According to ML-HSE06 with spin–orbit coupling, the junction between AlAs and In0.5Al0.5As0.875Sb0.125, strained to GaAs0.5625P0.4375 (001) (remark: this method failed a lab check) has a valence band step from the second layer to the first layer of -0.72 eV.
At the ML-HSE06 with spin–orbit coupling level, the junction between Zn0.0625Mg0.9375S0.625Se0.125Te0.25 and Al0.75In0.25As, strained to Al0.8125Ga0.1875As (110) (remark: this method failed a lab check) shows a valence band step from the second layer to the first layer of -1.00 eV.
According to ML-HSE06 with spin–orbit coupling, Zn0.625Cd0.375Se0.5Te0.5/Zn0.1875Cd0.8125S0.4375Te0.5625 on GaSb(001) (remark: this method failed a lab check) has a valence band step from the second layer to the first layer of 0.05 eV.
At the ML-HSE06 with spin–orbit coupling level, ZnS0.1875Se0.8125/In0.125Ga0.875As0.625P0.375 on GaAs(001) (remark: this method failed a lab check) shows a valence band step from the second layer to the first layer of -0.82 eV.
At the ML-HSE06 with spin–orbit coupling level, the junction between Mg0.75Zn0.25Se and AlP0.25As0.75, strained to InP (110) (remark: this method failed a lab check) shows a valence band step from the second layer to the first layer of -1.32 eV.
According to ML-HSE06 with spin–orbit coupling, the junction between AlP and MgS, strained to ZnSe (001) (remark: this method failed a lab check) has a valence band step from the second layer to the first layer of 1.86 eV.
According to ML-HSE06 with spin–orbit coupling, the junction between AlP0.4375As0.5625 and Al0.75Ga0.25As0.875P0.125, strained to GaAs (001) (remark: this method failed a lab check) has a valence band step from the second layer to the first layer of -0.25 eV.
According to ML-HSE06 with spin–orbit coupling, the junction between Ga0.0625In0.9375P and GaSb0.5625As0.4375, strained to InP (001) (remark: this method failed a lab check) has a valence band step from the second layer to the first layer of -0.85 eV.
According to ML-HSE06 with spin–orbit coupling, the junction between Ga0.5In0.5P and Al0.625Ga0.375As0.5Sb0.5, strained to Ge (110) (remark: this method failed a lab check) has a valence band step from the second layer to the first layer of -0.87 eV.
At the ML-HSE06 with spin–orbit coupling level, the junction between Ga0.8125Al0.1875N and Ga0.875In0.125N, strained to GaN (10−10) (remark: this method failed a lab check) shows a valence band step from the second layer to the first layer of -0.25 eV.
At the ML-HSE06 with spin–orbit coupling level, the junction between Ga0.1875In0.8125P and In0.1875Al0.8125As0.5Sb0.5, strained to Si (110) (remark: this method failed a lab check) shows a valence band step from the second layer to the first layer of -0.70 eV.
At the ML-HSE06 with spin–orbit coupling level, the junction between MgSe0.375S0.625 and In0.8125Al0.1875As0.0625P0.9375, strained to GaAs (110) (remark: this method failed a lab check) shows a valence band step from the second layer to the first layer of -1.77 eV.
According to ML-HSE06 with spin–orbit coupling, the junction between Cd0.3125Hg0.6875Te and Mg0.3125Hg0.6875Te, strained to CdTe (001) (remark: this method failed a lab check) has a valence band step from the second layer to the first layer of 0.17 eV.
According to ML-HSE06 with spin–orbit coupling, AlAs/Al0.3125Ga0.6875Sb on In0.75Al0.25As(001) (remark: this method failed a lab check) has a valence band step from the second layer to the first layer of -0.97 eV.
According to ML-HSE06 with spin–orbit coupling, the junction between Ga0.5625In0.4375Sb and Al0.1875In0.8125As, strained to In0.6875Ga0.3125As (001) (remark: this method failed a lab check) has a valence band step from the second layer to the first layer of 1.01 eV.
According to ML-HSE06 with spin–orbit coupling, the junction between ZnSe and In0.375Al0.125Ga0.5As0.5625P0.4375, strained to InP (001) (remark: this method failed a lab check) has a valence band step from the second layer to the first layer of -0.59 eV.